1. MgNb₄AlSi₄Ru₄ [P-3c1, #165]: ML-DFT (r2SCAN) interband ε2 (1.5 eV) 24.2
2. Hf₅Ga₂C₃ [R-3m, #166]: ML-DFT (r2SCAN) interband ε2 (1.5 eV) 19.5
3. CuPdGa [C2/m, #12]: ML-DFT (r2SCAN) interband ε2 (1.5 eV) 14.7
4. SrCa₂Hf₂Si₂ [Immm, #71]: ML-DFT (r2SCAN) interband ε2 (1.5 eV) 13.9
5. Sc₄Ti₂Al₃Si₃Pd₃ [I-42m, #121]: ML-DFT (r2SCAN) interband ε2 (1.5 eV) 26.1
6. BaLa₂Pt [R3m, #160]: ML-DFT (r2SCAN) interband ε2 (1.5 eV) 20.6
7. CaY2B [Immm]: ML-DFT (r2SCAN) interband ε2 (1.5 eV) 15.1
8. Ca₃Ga₇In₂ [R-3m, #166]: ML-DFT (r2SCAN) interband ε2 (1.5 eV) 31.8